Estimates, from a fitted model

# ML-estimated band-gap energy [eV]; ML-estimated atomic volume [Å^3]
RbBiTe2: 0.58 38
Zn₀.₉₇Y₀.₀₃S (No. 186): 3.61 20
CsSiAsS5: 2.72 28
K2BaGeSe4: 2.77 31
KEuAgSi₂P₄: 1.24 23
CdLi2PbSe4: 1.46 26
ZnEu₂Ge₂Se₆O: 1.98 25
Ba₂GeO₄ (No. 14): 5.02 17.1
Ga₀.₅Sb₁.₅Se₀.₁₅: 0.61 29
FePSe: 0.29 14.7
Ca₂.₈Eu₀.₂Sb₂: 1.05 32
KCu₁.₃₉Ni₀.₆₁O₂: 1.91 15.2
K₂SeI₆: 1.32 40
Cs₃Li₄Ta₃Sn₅S₂₁: 1.89 25
Pb₀.₆Ag₀.₄Se: 0.36 26
CsBS2: 3.76 29
Na₂AsP₂S₇: 2.56 24
Ca₀.₂Mn₀.₈O: 3.34 11.4
Cs₃Nb₂BiSe₁₁: 1.26 32
Pb₀.₈₅Ge₀.₁₅Se: 0.26 28
GePPd: 0.84 16.5
Dy₄AlAsS₉: 2.27 21
Li₂.₂₇Na₀.₇₃P: 2.13 16.6
RbCe₂Ag₀.₂₅Cu₀.₇₅Se₄: 1.58 28
InHg₄As₃.₂Br₂.₈: 1.66 28
TlCdAsS₃: 2.19 25
Cs0.8Rb1.2PtBr6: 1.75 33
Ag₂BaW₂O₈: 3.22 14.5
Al₀.₀₂Ga₁.₉₈O₃: 4.97 10.4
Sr2YNa5S6: 3.49 24
NaZnN: 1.43 12.9
K₂CuSiSe₄: 2.15 27